# Predictions of a model fitted to DFT for possibly hypothetical materials (not simulated directly)

ML-DFT (r2SCAN) run on V3Pb/amorphous HfSiO4 stack (remark: a learned potential made the glass) finished: unrelaxed work of separation = 0.44 J/m²
ML-DFT (r2SCAN) run on Os/amorphous HfSiO4 stack (remark: a learned potential made the glass) finished: unrelaxed work of separation = 1.08 J/m²
ML-DFT (r2SCAN) run on Pd3Al/amorphous SiO2 stack (remark: a learned potential made the glass) finished: unrelaxed work of separation = 0.37 J/m²
ML-DFT (r2SCAN) run on crystalline TaTi on amorphous HfO2 with 7 O/nm² between them (remark: a learned potential made the glass) finished: unrelaxed work of separation = 3.05 J/m²
ML-DFT (r2SCAN) run on ReSr/amorphous Al2O3 stack (remark: a learned potential made the glass) finished: unrelaxed work of separation = 2.13 J/m²
ML-DFT (r2SCAN) run on PbTi/amorphous SiO2 stack (remark: a learned potential made the glass) finished: unrelaxed work of separation = 0.14 J/m²
ML-DFT (r2SCAN) run on largely disordered Au3Al/amorphous SiO2 stack (remark: a learned potential made the glass) finished: unrelaxed work of separation = 0.52 J/m²
ML-DFT (r2SCAN) run on crystalline Nb3YN4/amorphous HfO2 stack (remark: a learned potential made the glass) finished: unrelaxed work of separation = 2.20 J/m²
ML-DFT (r2SCAN) run on Ru3Pt/amorphous Al2O3 stack (remark: a learned potential made the glass) finished: unrelaxed work of separation = 1.49 J/m²
ML-DFT (r2SCAN) run on Pd3In/amorphous ZrO2 stack (remark: a learned potential made the glass) finished: unrelaxed work of separation = 0.90 J/m²
ML-DFT (r2SCAN) run on Ti3Sr/amorphous Al2O3 stack (remark: a learned potential made the glass) finished: unrelaxed work of separation = 2.57 J/m²
ML-DFT (r2SCAN) run on PtMn/amorphous HfSiO4 stack (remark: a learned potential made the glass) finished: unrelaxed work of separation = 1.15 J/m²